the RhTe2–GaS monolayer interface was studied in ML-r2SCAN+rVV10 with HSE06 band edges (remark: this method failed a lab check), where its n-type Schottky barrier height equals 1.34 eV.